According to ML-r2SCAN, the (100) surface of Sr2SnC3 (space group C2/m) has a r²SCAN ΔE_ads(N) of 0.26 eV.
At the ML model of the study of adsorption in HSE06+D4 (starting from r2SCAN's structures) level, the Zr3MgPd(130) surface (space group Cmcm) shows a sulfur adsorption energy E_ads at the HSE06-D4 level of -3.88 eV.